Estimated by a model fitted to DFT

compound; symmetry; system; theory; remark; result
diamond; -; nearest-neighbor pair of substitutional Lu on the C sublattice and Be at a C site; estimated HSE06; shallow levels aren't counted; -1/-2 thermodynamic level (from VBM) 5.26 eV
wurtzite AlN; P63mc; B-on-Al substitution and Cd substituting for Al on neighbouring sites; ML-estimated HSE06; shallow levels aren't counted; E(0/-1) − E_VBM 1.28 eV
bixbyite In2O3; -; W_In substitutional defect next to a single N interstitial; ML-HSE06; shallow levels aren't counted; E(+4/+2) − E_VBM 0.57 eV
4H-SiC; -; nearest-neighbor pair of Se in place of one Si atom and B in place of one C atom; ML-estimated HSE06; shallow levels aren't counted; transition level above valence band (+1/0) 2.58 eV
monoclinic ZrO2; -; Cl_O-In_Zr pair; ML-estimated HSE06; shallow levels aren't counted; 0/-1 thermodynamic level (from VBM) 4.94 eV
monoclinic Ga2O3; -; Mo on Ga's site next to Te on O's site; ML-estimated HSE06; shallow levels aren't counted; energy of the +3/+2 transition above the valence band top 1.39 eV
zinc-blende ZnSe; -; Hf substituting for Zn directly beside one H atom in an interstitial position; estimated HSE06; shallow levels aren't counted; transition level above valence band (+3/+1) 0.66 eV
θ-Al2O3; -; Ga_Al-Cu_i complex; ML-HSE06; shallow levels aren't counted; transition level above valence band (+3/+2) 0.34 eV
m-HfO2; -; Al on Hf's site next to a vacancy of Hf; estimated HSE06; shallow levels aren't counted; 0/-1 thermodynamic level (from VBM) 1.23 eV
hafnon, HfSiO4; -; nearest-neighbour pair of the Re-on-Si substitution and a vacancy on the O sublattice; estimated HSE06; shallow levels aren't counted; energy of the +5/+4 transition above the valence band top 1.42 eV
rutile TiO2; -; nearest-neighbour pair of W occupying one Ti site and the Nb-on-Ti substitution; surrogate HSE06; shallow levels aren't counted; ε(+2/+1) above the valence band maximum 3 eV
rock-salt MgO; -; Na_Mg-C_i pair; surrogate HSE06; shallow levels aren't counted; ε(-1/-2) referenced to the valence band edge 5.21 eV
zinc-blende ZnS; F-43m; single Sn atom replacing Zn with interstitial C as its nearest neighbour; ML-estimated HSE06; shallow levels aren't counted; +2/+1 ionization level above the VBM 1.38 eV
cubic Y2O3; Ia-3; Al replacing an Y atom next to Mg at an Y site; ML-predicted HSE06; shallow levels aren't counted; transition level for +1/0 relative to the VBM 1.17 eV
CaF2; Fm-3m; Na atom occupying a Ca site paired with Ta at a Ca site; estimated HSE06; shallow levels aren't counted; thermodynamic -2/-3 level above the valence band 9.34 eV
C-type Sc2O3; -; F_i defect and B substituting for Sc side by side; surrogate HSE06; shallow levels aren't counted; ε(-1/-3) referenced to the valence band edge 5.55 eV
diamond cubic Si; Fd-3m; interstitial C next to interstitial Li; ML-estimated HSE06; shallow levels aren't counted; 0/-1 level, VBM-referenced 1.05 eV
sinoite (Si2N2O); -; B substituting for Si paired with a Cr_i interstitial; surrogate HSE06; shallow levels aren't counted; 0/-1 charge-state transition energy above the VBM 4.8 eV
cubic BN; -; Mg substituting for B next to Nb substituting for B; ML-predicted HSE06; shallow levels aren't counted; +1/0 level, VBM-referenced 3.45 eV
HfZrO4; Pc; Sc substituting for Hf as a nearest neighbour of O at an interstitial site, an ordered alloy; surrogate HSE06; shallow levels aren't counted; (-1/-3) level measured from the valence band maximum 2.46 eV
crystalline InGaZnO4, with Ga and Zn ordered in rows; -; P-on-O substitution as a nearest neighbour of Cd substituting for In; ML-HSE06; shallow levels aren't counted; -1/-2 level relative to the VBM 2.63 eV
hexagonal La2O3; -; B on La's site next to C on O's site; ML-HSE06; shallow levels aren't counted; location of ε(-2/-4) above the valence band edge 4.98 eV
zinc-blende InP; F-43m; substitutional W on the In site and the F interstitial on neighbouring sites; ML-predicted HSE06; shallow levels aren't counted; ε(+2/+1) referenced to the valence band edge 0.69 eV
2H-MoS2; P63/mmc; Zr_Mo substitution next to the S vacancy; surrogate HSE06; shallow levels aren't counted; E(-1/-2) − E_VBM 0.25 eV
wurtzite GaN; P63mc; Hf-on-Ga substitution and K at a site normally held by Ga side by side; surrogate HSE06; shallow levels aren't counted; transition level for 0/-1 relative to the VBM 0.99 eV
rhombohedral LaAlO3; -; Mg at a site normally held by Al immediately neighbouring one C atom in place of a host O atom; ML-estimated HSE06; shallow levels aren't counted; (+1/-1) level measured from the valence band maximum 2.93 eV
bulk 2H-WS2; -; nearest-neighbour configuration of a vacancy on the W sublattice and F occupying one S site; ML-estimated HSE06; shallow levels aren't counted; transition level above valence band (-1/-2) 0.92 eV
wurtzite BeO; -; Hf on Be's site next to S on O's site; estimated HSE06; shallow levels aren't counted; E(+4/+2) − E_VBM 0.1 eV
beta-Si3N4; -; Ti_Si-N_i pair; ML-estimated HSE06; shallow levels aren't counted; E(-3/-4) − E_VBM 5.26 eV
α-quartz SiO2; -; copper interstitial paired with a potassium atom at an interstitial site; ML-estimated HSE06; shallow levels aren't counted; ε(0/-2) referenced to the valence band edge 7.54 eV
zinc-blende GaP; F-43m; nearest-neighbor pair of interstitial nickel and substitutional lanthanum on the gallium sublattice; surrogate HSE06; shallow levels aren't counted; +2/+1 level, VBM-referenced 0.1 eV